Neural-network predictions for materials that may not exist (not first-principles results):

crystal; symmetry; method; elastic constant (C33) [GPa]
B3Te6Y; P21/m, No. 11; ML-r²SCAN+rVV10; 55
ZrZn3CuNi8; P2/m; ML-DFT (r2SCAN); 289
HfAuAs2; P4/nmm; ML-DFT (r2SCAN); 171
Mg3OsSc2; P4/mmm, No. 123; ML-DFT (r2SCAN); 66
Be2CoCuO4; P1, No. 1; ML-r²SCAN+U and HSE06; 308
ZrTaSe; P4/nmm; ML-r²SCAN+rVV10; 64
Au5Ga2Sb2; P-1, No. 2; ML-DFT (r2SCAN); 109
K2VGeTe4As4; Pnma; ML-r²SCAN+rVV10; 39
InMg3W2; Cmmm, No. 65; ML-DFT (r2SCAN); 137
Rb3GaSe2; Immm; ML-r²SCAN+rVV10; 32
BiNd2O2; Cmce, No. 64; ML-r²SCAN+rVV10; 103
MgPtTeO6; P42nm; ML-DFT (r2SCAN); 448
In7Te21As8; I4/m; ML-r²SCAN+rVV10; 49
SrMn3FeCu2Ge2O14; C2/c; ML-r²SCAN+U; 276
Co6P5Pd; Cmmm, No. 65; ML-DFT (r2SCAN); 347
CuTe2Cl; P21/c; ML-r²SCAN+rVV10; 42
AlFeIrSc; I-4m2, No. 119; ML-DFT (r2SCAN); 203
N2NiO4; Cmcm, No. 63; ML-DFT (r2SCAN); 145
Sr2Ga2Se2S3; P-4; ML-r²SCAN+rVV10; 68
Cu2Ga3O20W8; C2, No. 5; ML-r²SCAN+U; 179
ScSn2Ti2V; Pmn21, No. 31; ML-DFT (r2SCAN); 178
HfTi3C4; R-3m; ML-DFT (r2SCAN); 501
La8PdPt3; R-3m; ML-r²SCAN+rVV10; 44
strontium hydride; P63/mmc, No. 194; ML-DFT (r2SCAN); 69
Ba2MgNb6Fe9; P-62m; ML-DFT (r2SCAN); 115
MgMnPt2; P4/mmm, No. 123; ML-DFT (r2SCAN); 207
AlCu2Li10Pd3; Pbam, No. 55; ML-DFT (r2SCAN); 80
K3AsO4; Pmn21; ML-DFT (r2SCAN); 54
BaCo2As2O8; R-3; ML-r²SCAN+U; 69
ScZn2PN4; I-42m; ML-DFT (r2SCAN); 237
Li3PSe4; Pmn21; ML-DFT (r2SCAN); 46
N3NbO9Ta2Zn6; Pnma, No. 62; ML-DFT (r2SCAN); 256